Learned estimates of DFT results for real and hypothetical materials (not first-principles results)

ScP on O-terminated diamond(001); ML-r²SCAN with HSE06 band edges (remark: this method failed a lab check); electron barrier 3.48 eV
La$_{2}$Ni$_{3}$ on CdSe(0001); ML-r²SCAN with HSE06 band edges (remark: this method failed a lab check); electron barrier -0.59 eV
Ir2P on AlGaN2(10-10); ML-r²SCAN with HSE06 band edges (remark: this method failed a lab check); electron barrier 1.48 eV
NbPd$_{3}$ on Si(001), with interfacial Bi; ML-r²SCAN with HSE06 band edges (remark: this method failed a lab check); electron barrier 0.49 eV
ErPt$_{2}$ on c-BN(110); ML-r²SCAN with HSE06 band edges (remark: this method failed a lab check; 4f levels left out); electron barrier 2.63 eV
FePt on InAs(110); ML-r²SCAN with HSE06 band edges (remark: this method failed a lab check); electron barrier -0.41 eV
Sc$_{2}$Pt on AlGaN$_{2}$(0001); ML-r²SCAN with HSE06 band edges (remark: this method failed a lab check); electron barrier 1.07 eV
TaAl$_{3}$ on diamond(111); ML-r²SCAN with HSE06 band edges (remark: this method failed a lab check); electron barrier 4.37 eV
LaPd$_{3}$ on GaN(0001); ML-r²SCAN with HSE06 band edges (remark: this method failed a lab check); electron barrier 0.97 eV
NbIr on AlGaN$_{2}$(10$\bar{1}$0); ML-r²SCAN with HSE06 band edges (remark: this method failed a lab check); electron barrier 1.79 eV
TiCu on Si(111), with interfacial B; ML-r²SCAN with HSE06 band edges (remark: this method failed a lab check); electron barrier 0.37 eV
CaSi on AlN(0001); ML-r²SCAN with HSE06 band edges (remark: this method failed a lab check); electron barrier 1.58 eV
NbSn$_{2}$ on β-Ga$_{2}$O$_{3}$(010); ML-r²SCAN with HSE06 band edges (remark: this method failed a lab check); electron barrier 0.47 eV
V$_{2}$Ga$_{5}$ on diamond(001); ML-r²SCAN with HSE06 band edges (remark: this method failed a lab check); electron barrier 4.16 eV
Ni$_{3}$Si on SiGe(110); ML-r²SCAN with HSE06 band edges (remark: this method failed a lab check); electron barrier 0.66 eV
Ti$_{2}$Ga on ZnO(10$\bar{1}$0); ML-r²SCAN with HSE06 band edges (remark: this method failed a lab check); electron barrier -0.28 eV
Ir$_{2}$P on Ge(110); ML-r²SCAN with HSE06 band edges (remark: this method failed a lab check); electron barrier 0.54 eV
TiCu2Al on InAs(001); ML-r²SCAN with HSE06 band edges (remark: this method failed a lab check); electron barrier -0.52 eV
ScNiSi on SiGe(110); ML-r²SCAN with HSE06 band edges (remark: this method failed a lab check); electron barrier 0.53 eV
LaTe on AlGaAs2(001); ML-r²SCAN with HSE06 band edges (remark: this method failed a lab check); electron barrier 0.92 eV
Sc$_{5}$Sn$_{3}$ on InAlAs$_{2}$(110); ML-r²SCAN with HSE06 band edges (remark: this method failed a lab check); electron barrier 0.32 eV
NiB on AlGaN$_{2}$(10$\bar{1}$0); ML-r²SCAN with HSE06 band edges (remark: this method failed a lab check); electron barrier 1.73 eV
MoNi3 on diamond(001); ML-r²SCAN with HSE06 band edges (remark: this method failed a lab check); electron barrier 4.36 eV
OsO$_{2}$ on InP(001); ML-r²SCAN with HSE06 band edges (remark: this method failed a lab check); electron barrier 0.33 eV
VPd3 on Ga2AsP(001); ML-r²SCAN with HSE06 band edges (remark: this method failed a lab check); electron barrier 1.13 eV
Mg$_{2}$Er on AlP(001); ML-r²SCAN with HSE06 band edges (remark: this method failed a lab check; 4f levels left out); electron barrier 0.27 eV
PtBi on AlN(0001); ML-r²SCAN with HSE06 band edges (remark: this method failed a lab check); electron barrier 2.79 eV
ScIr on AlGaN$_{2}$(0001); ML-r²SCAN with HSE06 band edges (remark: this method failed a lab check); electron barrier 1.30 eV
TaIr on AlSb(001); ML-r²SCAN with HSE06 band edges (remark: this method failed a lab check); electron barrier 0.98 eV
VSi2 on β-Ga2O3(-201); ML-r²SCAN with HSE06 band edges (remark: this method failed a lab check); electron barrier -0.09 eV
ScGa$_{2}$ on Ge(111); ML-r²SCAN with HSE06 band edges (remark: this method failed a lab check); electron barrier 0.36 eV
MgAg on AlP(110); ML-r²SCAN with HSE06 band edges (remark: this method failed a lab check); electron barrier 0.76 eV